Compound, Symmetry, System, Method, Remark, Result
(13-1)-oriented AlCl48P15 surface, "Cm, No. 8", -, ML-r2SCAN+rVV10, -, specific surface energy 0.12 J/m^2
As8CuY4Zn, "R-3m, No. 166", -, ML-r2SCAN+rVV10, -, ħω_p 4.60 eV
ML WSe2 on a Ti(10-11) electrode, -, -, ML-r2SCAN+rVV10 with HSE06 band edges, this method failed a lab check, Schottky barrier height for electrons 0.78 eV
amorphous Al2O3–AlBa interface, -, -, ML-r2SCAN meta-GGA, a learned potential made the glass; this method failed a lab check, WF_eff 3.26 eV
Sr6MgHf(BO3)6, R-3, Na on Sr's site, ML-HSE06 hybrid DFT, further charges may be stable, (−1/0) thermodynamic transition level above the valence band edge 0.81 eV
C6H12N6O10Cu, P-1, -, ML-r2SCAN+rVV10, -, electron effective mass 26.1 m_0
(02-21)-oriented BiGaLa2O6 surface, "R32, No. 155", from the bulk band edges, ML-r2SCAN meta-GGA, -, ionisation energy 4.93 eV
Rb2Hf(BO3)2, R-3m, -, ML-r2SCAN meta-GGA, -, hole effective mass 1.80 m_0
Fe4Pr3Si4, "Immm, No. 71", -, ML-r2SCAN meta-GGA, -, ΔE_f -0.44 eV atom⁻¹
SmNiB4, Amm2, -, ML-r2SCAN meta-GGA, -, electrical resistivity at 300 K 36.8 uOhm cm
"GaSb0.375As0.625–Zn0.4375Cd0.3125Mg0.25Se0.625Te0.375 heterointerface, (001) orientation, at the in-plane lattice constant of Zn0.375Cd0.625Se", -, -, ML-HSE06 + SOC, this method failed a lab check, electron barrier from GaAs0.625Sb0.375 into Zn0.4375Cd0.3125Mg0.25Se0.625Te0.375 0.27 eV
HoKS2, "I-42d, No. 122", -, ML-r2SCANh, without LO-TO splitting, top zone-centre optical mode 309 cm-1
Ga6W11Te6S22, P-6, Te vacancy, ML-DD-RSH-CAM, further charges may be stable, (0/+1) thermodynamic transition level above the valence band edge 0.43 eV
amorphous ZrO2–crystalline Al interface, -, -, ML-r2SCAN meta-GGA, a learned potential made the glass, work of separation W_sep without relaxation 2.22 J/m^2
Ba2Ge5NiO9, "P2/c, No. 13", -, ML-r2SCAN meta-GGA, -, hole effective mass 2.30 m_0
Ge2HoNi, "P4/nmm, No. 129", -, ML-r2SCAN meta-GGA, -, mean linear CTE at 300 K 12.9 ppm/°C